Surrogate-model predictions

crystal, symmetry, case, method, remark, result
rutile tin dioxide, -, carbon–nitrogen complex (C_Sn–N_O), ML-HSE06 hybrid DFT, -, binding energy (positive if they attract) (C_Sn(0) + N_O(+4) → C_Sn–N_O(+4)) 3 eV
α-quartz silica, -, carbon–vacancy complex (C_O–V_Si), surrogate HSE06 hybrid DFT, -, binding energy (positive if they attract) (between neutral defects) 6.77 eV
ferroelectric orthorhombic hafnium oxide, -, calcium–silicon complex (Ca_Hf–Si_Hf), ML-HSE06 hybrid DFT, -, binding energy (positive if they attract) (Fermi level at mid-gap) 0.58 eV
diamond cubic silicon, Fd3̄m, nitrogen at a substitutional site adjacent to vanadium at an interstitial site, ML-HSE06 hybrid DFT, shallow levels aren't counted, transition level above valence band (+1/0) 0.54 eV
Nb, Im-3m, "S migration by the vacancy mechanism, bcc, on Nb's site, paired with a vacancy of Nb", ML-predicted r2SCAN meta-GGA, -, migration barrier 1.1 eV
HZO, Pc, "phosphorus–vacancy complex (P_Hf–V_Hf), alloy with ordered site occupancy", ML-estimated HSE06 hybrid DFT, -, binding energy (positive if they attract) (between neutral defects) 3.89 eV
bixbyite In2O3, Ia-3, Zr on In's site next to interstitial Fe, surrogate HSE06 hybrid DFT, shallow levels aren't counted, transition level above valence band (+3/+2) 1.56 eV
zinc blende silicon carbide, -, carbon–iodine complex (C_Si–I_Si), ML-predicted HSE06 hybrid DFT, -, binding energy (positive if they attract) (Fermi level at the valence band's top) 0.24 eV